Machine-learning estimates, not calculations

formula; space group; system; theory; remark; result
monoclinic ZrO2; -; interstitial Cl next to interstitial Cr; ML-predicted HSE06; shallow levels aren't counted; E_C − ε(+1/0) 1.75 eV
diamond; -; Se_C substitutional defect next to the As-on-C substitution; ML-HSE06; -; binding energy (positive if they attract) (As_C(+1) + Se_C(0) → As_C–Se_C(+1)) -0.1 eV
cubic Y2O3; Ia-3; P at an O site beside B substituting for Y; estimated HSE06; -; binding energy associated with B_Y(0) + P_O(+5) → B_Y–P_O(+5) 3.4 eV
CdTe; -; Br(i) [+3], zinc-blende; ML-predicted HSE06; -; migration energy 1.03 eV
2H-MoS2; P63/mmc; nearest-neighbour configuration of interstitial Ni and the Mo vacancy; ML-estimated HSE06; shallow levels aren't counted; ε(0/-1) referenced to the valence band edge 0.5 eV
4H-SiC; -; complex of B substituting for Si and H on the C site; ML-estimated HSE06; -; binding energy associated with B_Si(-1) + H_C(+1) → B_Si–H_C(0) 1.39 eV
bixbyite In2O3; -; 1NN complex of C occupying one O site with one K atom in place of a host In atom; ML-estimated HSE06; shallow levels aren't counted; +4/+2 charge-state transition energy above the VBM 1.79 eV
HfO2; Pca21; single Ta atom replacing Hf next to interstitial Cr; surrogate HSE06; shallow levels aren't counted; transition level for -2/-3 relative to the VBM 5.31 eV
GeO2; P3121; C_O–V_O complex in charge state +2, α-quartz; estimated r2SCAN; -; migration barrier 2.62 eV
α-SnO; P4/nmm; interstitial Be next to interstitial N; estimated HSE06; -; pair binding energy for a Fermi level at the valence band's top 0.82 eV
zinc-blende GaAs; -; Ge on Ga's site next to Sn on Ga's site; ML-predicted HSE06; -; binding energy of the pair in charge state +2 -0.28 eV
A-La2O3; -; substitutional N on the O site adjacent to a single Cl interstitial; ML-predicted HSE06; shallow levels aren't counted; 0/-2 thermodynamic level (from VBM) 3.04 eV
wurtzite ZnO; -; Ni_i interstitial beside calcium at a zinc site; ML-predicted HSE06; -; binding energy (positive if they attract) (between neutral defects) 0.11 eV
GaSb; F-43m; Ga-site Hf with an adjacent Ga vacancy with charge +2, zinc-blende; estimated r2SCAN; -; activation energy for migration 1.82 eV
zircon, ZrSiO4; -; 1NN complex of substitutional Sn on the Si site with Be substituting for Si; ML-estimated HSE06; shallow levels aren't counted; position of the -1/-2 level above the VBM 1.69 eV
wurtzite GaN; -; substitutional arsenic on the nitrogen sublattice next to interstitial oxygen; estimated HSE06; shallow levels aren't counted; +3/+2 charge-state transition energy above the VBM 0.1 eV
boron nitride; F-43m; defect pair of a Ti-on-B substitution and a vanadium interstitial defect; ML-estimated HSE; shallow levels aren't counted; transition level ε(1+/2+) measured from the VBM 2.75 eV
bixbyite Sc2O3; -; Sn in place of one Sc atom beside Ga in place of one O atom; ML-predicted HSE06; shallow levels aren't counted; ε(-2/-3) referenced to the valence band edge 5.13 eV
crystalline InGaZnO4, with Ga and Zn ordered in rows; -; La_Zn-V_Zn complex; ML-predicted HSE06; -; binding energy with the Fermi level at the valence band's top -0.57 eV
hafnon, HfSiO4; -; interstitial Mn atoms in the 0 charge state; ML-r2SCAN; -; rate-limiting migration barrier 0.55 eV
α-Al2O3; -; Fe on Al's site next to Zn on Al's site; ML-estimated HSE06; shallow levels aren't counted; position of the +2/+1 level above the VBM 0.2 eV
GaP; -; substitutional N on the P sublattice diffusing with a P vacancy with charge -1, zinc-blende; ML-HSE06; -; migration energy 2.73 eV
β-Ga2O3; -; complex of the Cl_O substitutional defect and the Cr interstitial at nearest-neighbour separation; ML-estimated HSE06; -; binding energy for E_F pinned at mid-gap -0.88 eV
β-Si3N4; P63/m; Be_Si-Zn_Si complex; ML-predicted HSE06; -; fixed-charge binding energy (q = -4) -2.07 eV
C54 TiSi2; -; Pd_Si–V_Si complex; estimated r2SCAN; -; hopping barrier for long-range diffusion 1.27 eV
quartz (SiO2); P3221; interstitial Cu atom directly beside a single Be atom replacing Si; surrogate HSE06; -; binding energy (positive if they attract) (Be_Si(-2) + Cu_i(-1) → Be_Si–Cu_i(-3)) -0.51 eV
rhombohedral perovskite LaAlO3; -; nitrogen interstitial beside germanium replacing a lanthanum atom; ML-estimated HSE06; -; binding energy associated with Ge_La(+1) + N_i(+3) → Ge_La–N_i(+4) 1.34 eV
Hf0.5Zr0.5O2 in hafnia's polar orthorhombic form, with Hf and Zr in alternate (001) planes; -; Y on Hf's site next to interstitial Mn; ML-estimated HSE06; shallow levels aren't counted; transition level below conduction band (-1/-2) 0.92 eV
orthorhombic Si2N2O; -; complex of O replacing a N atom and an extra, interstitial Cu atom; ML-estimated HSE06; shallow levels aren't counted; +2/0 charge-state transition energy above the VBM 2.7 eV
wurtzite BeO; -; Be-site Sr next to a vanadium interstitial defect; ML-estimated HSE06 hybrid DFT; -; pairing energy (neutral pair from neutral constituents, positive if bound) 0.94 eV
MgO; -; C_Mg with a neighbouring V_Mg carrying total charge 0, rock-salt; ML-HSE06; -; diffusion barrier 2.99 eV
zinc-blende ZnTe; -; Co_i-H_i complex; ML-HSE06; shallow levels aren't counted; CBM-referenced depth of ε(+2/0) 1.55 eV